Machine-learning estimates, not calculations

Task: estimate the ML-estimated HSE06 result for Mo at the Al position paired with H at an interstitial site in rhombohedral perovskite LaAlO₃ (remark: shallow levels aren't counted).
Answer: (-/2-) level's depth below the conduction band minimum 0.12 eV

Q: What does ML-predicted HSE06 give for La at the Ga position paired with Ni at an interstitial site in GaAs (remark: shallow levels aren't counted)?
A: The (+/0) level's depth below the conduction band minimum is 1.12 eV.

Task: estimate the ML-predicted HSE06 result for Ti at the Zr position paired with K at an interstitial site in monoclinic ZrO₂ (P2₁/c) (remark: shallow levels aren't counted).
Answer: (0/-) level's depth below the conduction band minimum 0.37 eV

Task: estimate the estimated HSE06 result for S at the Si position paired with Te at the Si position in 4H-SiC (P6₃mc) (remark: shallow levels aren't counted).
Answer: (2+/+) level's depth below the conduction band minimum 0.92 eV

Q: What does ML-predicted HSE06 give for Na at the Ga position paired with F at an interstitial site in GaN (remark: shallow levels aren't counted)?
A: The (0/-) level's depth below the conduction band minimum is 2.34 eV.

Q: What does estimated HSE06 give for C at the S position paired with Li at the Zn position in cubic ZnS (remark: shallow levels aren't counted)?
A: The (2+/+) level's depth below the conduction band minimum is 3.37 eV.

Task: estimate the ML-estimated HSE06 result for Y at the Al position paired with Cr at an interstitial site in alpha-Al₂O₃ (remark: shallow levels aren't counted).
Answer: (2+/+) level's depth below the conduction band minimum 4.63 eV

Q: What does estimated HSE06 give for Al at the Ti position paired with W at the Ti position in anatase (TiO₂) (remark: shallow levels aren't counted)?
A: The (2+/+) level's depth below the conduction band minimum is 3.08 eV.

Task: estimate the surrogate HSE06 result for Mo at the Ga position paired with N at the O position in beta-Ga₂O₃ (C2/m) (remark: shallow levels aren't counted).
Answer: (+/0) level's depth below the conduction band minimum 1.57 eV

Task: estimate the estimated HSE06 result for Al at the Hf position paired with Sr at the Hf position in HfZrO₄ (Pc) (ordered alloy) (remark: shallow levels aren't counted).
Answer: (-/3-) level's depth below the conduction band minimum 3.73 eV

Task: estimate the ML-estimated HSE06 result for B at the La position paired with H at an interstitial site in hexagonal La₂O₃ (remark: shallow levels aren't counted).
Answer: (3+/2+) level's depth below the conduction band minimum 4.97 eV

Q: What does surrogate HSE06 give for a B antisite on the N site paired with Zn at the B position in hexagonal BN (remark: shallow levels aren't counted)?
A: The (3+/2+) level's depth below the conduction band minimum is 5.03 eV.

Task: estimate the ML-estimated HSE06 result for Be at the Ce position paired with K at an interstitial site in ceria (CeO₂) (Fm3̄m) (remark: shallow levels aren't counted).
Answer: (2+/+) level's depth below the conduction band minimum 2.82 eV

Task: estimate the ML-estimated HSE06 result for Ag on Si's site next to C on Ge's site in zinc-blende SiGe (F-43m) (an ordered alloy) (remark: shallow levels aren't counted).
Answer: (-/2-) level's depth below the conduction band minimum 0.26 eV